| compound | space group | theory | spectral reflectance R(λ) at 650 nm [%] |
|---|---|---|---|
| triclinic Al16 Fe2 Ga8 In3 Ti4 | P1 | ML-r2SCAN meta-GGA | 62 |
| monoclinic Cu1 Li1 Na1 Pt1 Sn2 | P2<sub>1</sub>/c | ML-r2SCAN meta-GGA | 63 |
| orthorhombic Ca1 Ir2 P2 | Fddd | ML-r2SCAN meta-GGA | 41 |
| trigonal Hf18 Ni5 Sc6 V15 | P-3m1 | ML-r2SCAN meta-GGA | 56 |
| triclinic Cu5 Pd4 Sb1 | P-1 | ML-r2SCAN meta-GGA | 64 |
| hexagonal Ge3 Sr1 Ti1 | P6<sub>3</sub>/mmc | ML-r2SCAN meta-GGA | 48 |
| cubic Au1 La1 | Pm-3m | ML-r2SCAN meta-GGA | 60 |
| orthorhombic Au1 Ba1 In3 | Cmcm | ML-r2SCAN meta-GGA | 60 |
| monoclinic Co2 Fe1 Lu8 | C2/m | ML-r2SCAN meta-GGA | 52 |
| monoclinic Pt1 Y2 Zn1 | P2<sub>1</sub>/m | ML-r2SCAN meta-GGA | 63 |
| Nb4CuGeC2 | P-6m2 | ML-r2SCAN meta-GGA | 53 |
| Mg8Rh2Au | C2/m | ML-r2SCAN meta-GGA | 62 |
| SrMn2Pd2 | I4/mmm | ML-r2SCAN meta-GGA | 51 |
| ScPdSb2 | P4/nmm | ML-r2SCAN meta-GGA | 59 |
| tetragonal Zn2 Zr3 | P4/mmm | ML-r2SCAN meta-GGA | 55 |
| orthorhombic Ga2 Ge1 Lu2 Si1 | Amm2 | ML-r2SCAN meta-GGA | 58 |